Surrogate-model predictions

Q: What does surrogate r²SCAN+rVV10 give for Pm-3m YbIn(111) on P-6m2 LiPd(0001)?
A: The work of separation is 2.54 J m⁻².

Q: What does surrogate r²SCAN+rVV10 give for CuGaSe2(110) on SrF2(110)?
A: The work of separation is 0.66 J m⁻².

Q: What does surrogate r²SCAN+rVV10 give for Nb2Se9(001) on BaSnO3(100)?
A: The work of separation is 0.33 J m⁻².

Q: What does surrogate r²SCAN+rVV10 give for bcc W(110) on TaSi2(10-11)?
A: The work of separation is 4.55 J m⁻².

Task: estimate the surrogate r²SCAN+rVV10 result for CdTe(110) on Ag2MoO4(110).
Answer: work of separation 0.66 J m⁻²

Task: estimate the surrogate r²SCAN+rVV10 result for Fm-3m InTe(100) on C2/m TiO(20-1).
Answer: work of separation 1.48 J m⁻²

Q: What does surrogate r²SCAN+rVV10 give for P4/mmm FePd(001) on I4/mmm OsAl2(001) (remark: this method failed a lab check: work of separation)?
A: The work of separation is 3.88 J m⁻².

Task: estimate the surrogate r²SCAN+rVV10 result for Pm(0001) on OsAs2(010) (remark: this method failed a lab check: work of separation).
Answer: work of separation 3.03 J m⁻²

Task: estimate the surrogate r²SCAN+rVV10 result for RhSi(100) on Ca4As2O(001) (remark: this method failed a lab check: work of separation).
Answer: work of separation 1.9 J m⁻²

Task: estimate the surrogate r²SCAN+rVV10 result for P63/mmc Ti3Al(10-10) on I4/mmm Ba2ZrO4(110) (remark: this method failed a lab check: work of separation).
Answer: work of separation 1.85 J m⁻²

Task: estimate the surrogate r²SCAN+rVV10 result for Fe(110) on PrScO3(100) (remark: this method failed a lab check: work of separation).
Answer: work of separation 1.91 J m⁻²

Task: estimate the surrogate r²SCAN+rVV10 result for Cu(111) on AuSn4(110).
Answer: work of separation 2.09 J m⁻²

Q: What does surrogate r²SCAN+rVV10 give for In(101) on LaYO3(100) (remark: this method failed a lab check: work of separation)?
A: The work of separation is 0.85 J m⁻².

Task: estimate the surrogate r²SCAN+rVV10 result for Pnma Ni3B(010) on Pm-3m TiTc(111).
Answer: work of separation 5.08 J m⁻²

Q: What does surrogate r²SCAN+rVV10 give for C2/m Ni3Sn4(100) on R-3m RbTmO2(10-11) (remark: this method failed a lab check: work of separation)?
A: The work of separation is 1.19 J m⁻².

Q: What does surrogate r²SCAN+rVV10 give for RuO2(100) on Zn2SnO4(010) [spinel (110)] (remark: this method failed a lab check: work of separation)?
A: The work of separation is 2.61 J m⁻².

Task: estimate the surrogate r²SCAN+rVV10 result for Cs(110) on Nb3Au(100).
Answer: work of separation 1.11 J m⁻²

Task: estimate the surrogate r²SCAN+rVV10 result for Ti(0001) on CaAg(001).
Answer: work of separation 2.26 J m⁻²

Q: What does surrogate r²SCAN+rVV10 give for IrGe(001) on NbPd3(112)?
A: The work of separation is 3.4 J m⁻².

Task: estimate the surrogate r²SCAN+rVV10 result for ThCl4(001) on MgSe(100).
Answer: work of separation 0.5 J m⁻²

Q: What does surrogate r²SCAN+rVV10 give for Rh(001) on top of rock salt-type BaO(110) (remark: this method failed a lab check: a work of adhesion's change between two substrates)?
A: The work of separation is 1.55 J m⁻².

Task: estimate the surrogate r²SCAN+rVV10 result for TiW(110) [bcc (110)] on TiSe2(0001).
Answer: work of separation 2.12 J m⁻²

Q: What does surrogate r²SCAN+rVV10 give for Ibam V6Si5(010) on Pnma Ca2Ge(001) (remark: this method failed a lab check: work of separation)?
A: The work of separation is 2.07 J m⁻².

Q: What does surrogate r²SCAN+rVV10 give for TiN(001) on Ca-ended CaSnO3(010) (orthorhombic perovskite structure) (remark: this method failed a lab check: a work of adhesion's change between two substrates)?
A: The work of separation is 1.39 J m⁻².